CaZnGe2 in No. 129; ML-DFT-r2SCAN; density of electronic states at εF 0.308 per eV per atom
U2Ni21B6 in No. 225; ML-DFT-r2SCAN; density of electronic states at εF 0.75 per eV per atom
HfVCo in No. 74; ML-DFT-r2SCAN; density of electronic states at εF 0.80 per eV per atom
Y8Zn15Ni4Pd in P1; ML-DFT-r2SCAN; density of electronic states at εF 0.557 per eV per atom
CaMn14Zn2Ga2Au5 in No. 38; ML-DFT-r2SCAN; density of electronic states at εF 0.421 per eV per atom
Sc2Pt5Si3 in No. 36; ML-DFT-r2SCAN; density of electronic states at εF 0.334 per eV per atom
GeRhO4 in No. 43; ML-DFT-r2SCAN; density of electronic states at εF 0.105 per eV per atom
Pa9Sb7Te7CBr8 in No. 123; ML-r2SCAN+rVV10; density of electronic states at εF 0.522 per eV per atom